Values estimated by a neural network for known or invented materials.

- CsNdO2 [P63/mmc]: ML-r²SCAN formation energy -2.77 eV/atom